About these data: all values are estimated by a machine-learned model of the named method and are neither calculated nor measured. Some random noise has been added.

The relaxed work of adhesion that surrogate r2SCAN assigns to the Nb(110)/niobium monoxide-type NbO(110) stack with 1.0e15 atoms/cm² of S between the layers (remark: not checked against measurements) is 2.0 J/m2.
In the surrogate r2SCAN description of Pd(111)/ZnWO4(010) (wolframite structure) with S at an areal density of 6.6 nm^-2 between film and substrate (remark: not checked against measurements), the relaxed work of adhesion is 0.3 J/m².
If you need the impurity-modified work of separation for the Pd(001)/Pd-ended delafossite-type PdCoO2(0001) junction incorporating B at 13.4 atoms per nm² (remark: not checked against measurements), surrogate r2SCAN gives 4.1 J/m².
The relaxed interfacial work of separation obtained with surrogate r2SCAN+rVV10 for the CuPd(110)-on-HfO2(101) (tetragonal zirconia structure) interface carrying S at an areal density of 13.4 nm^-2 (remark: this method failed a lab check: a work of adhesion's change between two substrates) is 0.54 J/m².
The surrogate r2SCAN+rVV10 number for the relaxed separation work of the Au(111)/NbN(001) (rock salt structure) interface with a sheet density of 2.8e14 S atoms per cm² (remark: this method has passed no lab check, and failed one on pairs that react) is 1.13 J/m2.
Surrogate r2SCAN puts the work of separation after relaxation for the interface between In(101) and rock salt-type VC(110) containing 0.94 ML of C (remark: not checked against measurements) at 0.3 J/m².
If you need the work of adhesion (energy per area to part the interface into relaxed surfaces, leaving the impurity where the energy is lower) for the La(111)/B-ended aluminium diboride-type ZrB2(0001) boundary decorated with S at an areal density of 3.8 nm^-2 (remark: not checked against measurements), surrogate r2SCAN gives about 3.8 J/m².
For a layer of Co(0001) on a substrate of Sn-ended SrSnO3(010) (orthorhombic perovskite structure) with 10.2 atoms/nm² of Ti sandwiched between them (remark: this method failed a lab check: a work of adhesion's change between two substrates), the work of separation (relaxed, with the impurity staying on whichever surface gives the lower energy) at the surrogate r2SCAN+rVV10 level of theory is 3.3 J/m2.
Result for a film of Cr(110) on GeO2(110) (rutile structure) with a sheet density of 2.8e14 Cl atoms per cm² at the interface (remark: not checked against measurements), surrogate r2SCAN level, interfacial work of separation: about 0.1 J/m2.
Note on an interface holding 2.5e14 Cl atoms per square centimetre between Mo(110) and rhombohedral perovskite-type LaAlO3(10-14) (remark: this method failed a lab check: a work of adhesion's change between two substrates): impurity-modified work of separation with surrogate r2SCAN+rVV10 is 0.81 J/m².
Within the surrogate r2SCAN+rVV10 approximation, the work of adhesion (energy per area to part the interface into relaxed surfaces, leaving the impurity where the energy is lower) for the interface between Pb(001) and lithium niobate-type LiNbO3(11-20) containing a sheet density of 7.3e14 Zr atoms per cm² (remark: this method failed a lab check: a work of adhesion's change between two substrates) takes the value 1.2 J/m2.
The separation energy per unit area (after relaxation, impurity kept on the side that minimizes the energy) for Ta-ended TaN(10-11) (tungsten carbide structure) coated with Ag(111), with 14.2 atoms of Zr per square nanometre at the boundary (remark: this method has passed no lab check, and failed one on pairs that react), according to surrogate r2SCAN+rVV10, is about 2.78 J/m².
We report the surrogate r2SCAN relaxed work of separation (impurity left on the energetically preferred surface) for the CuZn(110)/MgO(110) (rock salt structure) junction incorporating 0.58 ML of H (remark: not checked against measurements) as 1.14 J/m2.
As for rutile-type RuO2(110) covered first with 7.7 Si atoms per square nanometre and then with Ni(111) (remark: not checked against measurements), the separation energy per unit area (after relaxation, impurity kept on the side that minimizes the energy) with surrogate r2SCAN comes out at about 2.7 J/m².
